Output of a DFT surrogate for materials that may not exist (not calculations)

Formula & Symmetry & Case & Theory & Remark & Result \\
\hline
tetragonal Al2Zn3Bi6Ru & P4/mmm, no. 123 & (102)-oriented surface & an ML model of the study of adsorption in HSE06 (starting from r²SCAN's structures) & - & adsorption energy of CO by HSE06 -1.37 eV \\
tetragonal Mg7Zr & P42/mnm, no. 136 & - & ML-DFT-r2SCAN & - & plasma frequency 3.63 eV \\
monoclinic FePTe & P21/c, no. 14 & (100)-oriented surface, from the bulk band edges & ML-DFT-HSE06 & - & ionization potential 5.33 eV \\
hexagonal Co2PN & P-6m2, no. 187 & (11-20)-oriented surface & ML-r²SCAN+rVV10 & - & work function 5.00 eV \\
trigonal Mg3BeAl2In6S16 & P-3m1, no. 164 & - & ML-DFT-r2SCAN & - & hole mass 2.68 m_e \\
CuS contact on β-Ga2O3(100) & - & - & ML-DFT-r2SCAN & - & interface energy 1.46 J/m² \\
monoclinic CoGeB & C2/m, no. 12 & (010)-oriented surface & ML-DFT-r2SCAN & - & surface energy 1.42 J/m² \\
Fm-3m KI(100) on F-43m GaSb(100) & - & - & ML-r²SCAN+rVV10 with HSE06 band edges & - & valence offset (film less substrate) -2.59 eV \\
amorphous Ga-Na-Al-O (cation ratio Ga:Na:Al = 60:24:16) & - & - & ML-r²SCAN+rVV10 & a learned potential made the glass & Young's modulus 87 GPa \\
rhombohedral KRhO2 & R-3m, no. 166 & - & ML-DFT-r2SCAN & - & estimated band gap 1.79 eV \\
CoIrS4 & Pmmn & - & ML-DFT-r2SCAN & - & estimated band gap 0.00 eV \\
cubic HfNiSb & F-43m, no. 216 & - & ML-r²SCAN, quasi-harmonic to first order & - & mean linear thermal expansion at 300 K by r2SCAN 11.0 10⁻⁶/K \\
monoclinic NiErS4 & C2/m, no. 12 & - & ML-r²SCAN+rVV10 & without LO-TO splitting & top optical phonon 465 cm⁻¹ \\
Pt(001) coating on anatase-structured TiO2(001) & - & - & ML-r²SCAN+rVV10 with HSE06 band edges & - & electron barrier 0.73 eV \\
YIn on Cd2SeTe(001) & - & - & ML-DFT-r2SCAN & - & interface energy -1.34 J/m² \\
TaPt2S3 bilayer & - & - & ML-r²SCAN+rVV10 & this method failed a lab check & work of separation 0.399 J/m² \\
rhombohedral AgSb3 & R-3m, no. 166 & - & ML-r²SCAN+rVV10 & - & plasma frequency 7.93 eV \\
TaNb3Ir2 & Fmm2 & - & ML-DFT-r2SCAN & - & plasma frequency 4.67 eV \\
tetragonal lutetium orthovanadate (LuVO4) & I41/amd, no. 141 & nitrogen-on-oxygen substitution (N_O) & ML-DFT-HSE06 & further charges may be stable & transition level above valence band (+1/0) 1.45 eV \\
monoclinic CuSbAsO6 & C2/c, no. 15 & - & ML-GW (G0W0@r²SCAN) & - & estimated band gap 2.79 eV \\
tetragonal calcium magnesium tungstate (Ca2MgWO6) & I4/m, no. 87 & (100)-oriented surface, from the bulk band edges & ML-DFT-HSE06 & - & ionization potential 7.62 eV \\
trigonal LiBaFeF6 & P312, no. 149 & - & ML-r²SCAN+U, with HSE06's ε∞ & - & static permittivity 8.5 \\
triclinic Na6TlInBr12 & P1, no. 1 & - & ML-r²SCAN+rVV10 & - & energy of formation -1.37 eV per atom \\
tetragonal Cd2TiO4 & P4322, no. 95 & - & ML-DFT-r2SCAN & - & mean electron mass 0.51 electron masses \\
Cs3NaU3S8 & R-3m & at 300 K & ML-r²SCAN+rVV10 & - & isotopically pure lattice thermal conductivity 1.54 W/(m K) \\
RuAs3 & C2 & - & ML-DFT-r2SCAN & - & bulk modulus 129 GPa \\
triclinic C27H24FeN2 & P1, no. 1 & - & ML-r²SCAN+rVV10 & - & bulk modulus 12.7 GPa \\
WY/a-HfO2 interface & - & - & ML-DFT-r2SCAN & a learned potential made the glass; this method failed a lab check & effective work function 3.29 eV \\
hexagonal Fe3Co3N2 & P-6m2, no. 187 & - & ML-DFT-r2SCAN & - & bulk modulus 211 GPa \\
Pnma BaCO3(001) on Cmc21 ZrGeTe4(010) & - & - & ML-r²SCAN+rVV10 & this method failed a lab check & work of separation 0.22 J/m² \\
monoclinic Pb2Bi2O7 & Cc, no. 9 & - & ML-DFT-r2SCAN & - & energy of formation -1.07 eV per atom \\
monoclinic Ba2PdAmO6 & P21/c, no. 14 & - & ML-DFT-r2SCAN & - & mean electron mass 2.58 electron masses \\